Estimates for ideal, clean interfaces

ML-r2SCAN+rVV10 gives Im-3m W(100) on R3m NiS(11-20) an interfacial work of separation of 3.9 J/m².